Output of a DFT surrogate:

Q: What does ML-r2SCAN shifted to the HSE06 gap give for SiSbPdPtO8 in P-1?
A: The onset of direct absorption at 10 per μm is 1.86 eV.

Task: estimate the ML-r2SCAN+rVV10 shifted to the HSE06 gap result for Ba2HAsTe5 in R32.
Answer: onset of direct absorption at 10 per μm 1.54 eV

Task: estimate the ML-r2SCAN+rVV10 shifted to the HSE06 gap result for SrCa2Bi2 in P-3m1.
Answer: onset of direct absorption at 10 per μm 2.13 eV

Task: estimate the ML-r2SCAN+rVV10 shifted to the HSE06 gap result for C24H32Cl4Br8O2Pt in P-1.
Answer: onset of direct absorption at 10 per μm 3.46 eV

Q: What does ML-r2SCAN+rVV10 shifted to the HSE06 gap give for C9H10Se2 in P2_1?
A: The onset of direct absorption at 10 per μm is 3.83 eV.

Task: estimate the ML-r2SCAN+rVV10 shifted to the HSE06 gap result for Cr2H2ClN3 in Pca2_1.
Answer: onset of direct absorption at 10 per μm 2.45 eV

Q: What does ML-r2SCAN+rVV10 shifted to the HSE06 gap give for BiGaBr6 in C2?
A: The onset of direct absorption at 10 per μm is 4.10 eV.

Task: estimate the ML-r2SCAN+U shifted to the HSE06 gap result for LiCrMo2S8 in C2/c.
Answer: onset of direct absorption at 10 per μm 1.96 eV

Q: What does ML-r2SCAN shifted to the HSE06 gap give for SrAuO2 in C2/m?
A: The onset of direct absorption at 10 per μm is 3.41 eV.

Task: estimate the ML-r2SCAN+rVV10 shifted to the HSE06 gap result for Fr2CsLi3Ce3I18 in P-1.
Answer: onset of direct absorption at 10 per μm 1.96 eV

Q: What does ML-r2SCAN+rVV10 shifted to the HSE06 gap give for CaBiO2(VO3) in Imm2?
A: The onset of direct absorption at 10 per μm is 4.60 eV.

Task: estimate the ML-r2SCAN shifted to the HSE06 gap result for SrPdTeS6 in P312.
Answer: onset of direct absorption at 10 per μm 1.90 eV

Q: What does ML-r2SCAN shifted to the HSE06 gap give for V6Zn3Ag6PoO24 in P-421m?
A: The onset of direct absorption at 10 per μm is 2.66 eV.

Q: What does ML-r2SCAN shifted to the HSE06 gap + SOC give for LaInSeS2 in P2_1/m?
A: The onset of direct absorption at 10 per μm is 2.97 eV.

Task: estimate the ML-r2SCAN+rVV10 shifted to the HSE06 gap result for LuFeH4O4F2 in P21/m.
Answer: onset of direct absorption at 10 per μm 4.63 eV

Task: estimate the ML-r2SCAN shifted to the HSE06 gap result for SrOsO3 in R-3.
Answer: onset of direct absorption at 10 per μm 1.87 eV

Task: estimate the ML-r2SCAN+rVV10 shifted to the HSE06 gap result for Mg3SiPN5 in P63mc.
Answer: onset of direct absorption at 10 per μm 5.81 eV

Q: What does ML-r2SCAN+rVV10 shifted to the HSE06 gap give for Rb2BaZn2Cl10 in P2_1?
A: The onset of direct absorption at 10 per μm is 3.62 eV.

Q: What does ML-r2SCAN shifted to the HSE06 gap give for Li2CeZnO4 in P2/m?
A: The onset of direct absorption at 10 per μm is 4.51 eV.

Q: What does ML-r2SCAN+rVV10 shifted to the HSE06 gap give for K3Sc3TiSe8 in R-3m?
A: The onset of direct absorption at 10 per μm is 2.17 eV.

Task: estimate the ML-r2SCAN shifted to the HSE06 gap result for cesium hexafluorozirconate in P-62m.
Answer: onset of direct absorption at 10 per μm 9.30 eV

Task: estimate the ML-r2SCAN+U shifted to the HSE06 gap result for Mg6OF11 in Cm.
Answer: onset of direct absorption at 10 per μm 8.23 eV

Q: What does ML-r2SCAN shifted to the HSE06 gap give for Pd2GeO6 in P4_2/mnm?
A: The onset of direct absorption at 10 per μm is 2.46 eV.

Task: estimate the ML-r2SCAN+rVV10 shifted to the HSE06 gap result for Na3Ca3Sb2As in P-62m.
Answer: onset of direct absorption at 10 per μm 2.40 eV